{"formula": "Ti2TaSe6", "sg": "C2/m", "xc": "ML-r2SCAN+rVV10", "ħω_p [eV]": 2.91}
{"formula": "Ag2 Ca1 K1 Te4", "sg": "I4mm, #107", "xc": "ML-r2SCAN+rVV10", "ħω_p [eV]": 4.33}
{"formula": "Au2 Fe10 Ti6 Zr3", "sg": "Pm, #6", "xc": "ML-r²SCAN", "ħω_p [eV]": 2.31}
{"formula": "Al2 Ni9 Rh3 Y3", "sg": "C2/m, #12", "xc": "ML-r²SCAN", "ħω_p [eV]": 2.67}
{"formula": "Mn5 S8 Se12 Zr5", "sg": "P2/m, #10", "xc": "ML-r²SCAN", "ħω_p [eV]": 1.09}
{"formula": "Pd1 Pt2", "sg": "I4/mmm, #139", "xc": "ML-r²SCAN", "ħω_p [eV]": 7.46}
{"formula": "Ca3 Sb9 Sc16 Zn2", "sg": "P1̄, #2", "xc": "ML-r2SCAN, from the Fermi surface", "average plasma frequency [eV]": 1.41}
{"formula": "La3PtCu3", "sg": "C2/m", "xc": "ML-r²SCAN", "ħω_p [eV]": 2.69}